Q: What does ML-r²SCAN give for hexagonal Ta5CN4 (space group P-6m2, #187)?
A: The predicted E_gap is 0.0 eV.

Task: estimate the ML-r²SCAN result for a (101) slab of monoclinic Li2Cr2O7·2H2O (space group Cc, #9).
Answer: surface energy σ 0.3 J/m^2

Task: estimate the ML-r2SCAN+U result for a (10-10) slab of hexagonal MgSr4O5 (space group P6_3mc, #186).
Answer: valence band maximum below the vacuum level 3.6 eV

Q: What does ML-r²SCAN give for a (010) slab of orthorhombic FeHf8Te6 (space group Pmmn, #59)?
A: The E_vac − EF is 3.9 eV.

Task: estimate the ML-r²SCAN result for monoclinic K4ScRuF11 (space group P2/m, #10).
Answer: ε_elec from r2SCAN 2.2

Q: What does ML-r²SCAN give for triclinic TiGaSnW3O13 (space group P-1, #2)?
A: The hole effective mass mh* is 7 m0.

Task: estimate the ML-r²SCAN result for cubic Y6Mg23Ru (space group Fm-3m, #225).
Answer: free-carrier plasma frequency 2.3 eV

Q: What does ML-r2SCAN+rVV10 with HSE06 band edges give for the tetragonal PdSe(001)/tetragonal ZrO2(001) interface?
A: The VBO (PdSe relative to ZrO2) is 3.3 eV.

Q: What does ML-r²SCAN give for a (010) slab of monoclinic Y2Mo3Ge4 (space group Cc, #9)?
A: The E_vac − EF is 3.9 eV.

Q: What does ML-r2SCAN with HSE06 band edges give for V_Be in chalcopyrite BeGeP2 (at the allowed chemical potentials that minimize its formation energy) (remark: further charges may be stable)?
A: The defect formation energy at mid-gap is 2.3 eV.

Task: estimate the ML model of a dielectric-dependent hybrid + SOC result for the junction between LaScO3 and PbZr0.75Sn0.25O3, strained to BiScO3 (001) (remark: this method failed a lab check).
Answer: CBO (PbZr0.75Sn0.25O3 relative to LaScO3) -2.2 eV

Task: estimate the ML-r²SCAN result for monoclinic LaMo2O6 (space group Pc, #7).
Answer: CBM effective mass 4 m0